Calculated results with some random noise added

approximate HSE06 predicts that the Sr_Hf–Ta_Hf center in monoclinic HfO2 has a (0/-1) acceptor level above the valence band of 0.8 eV.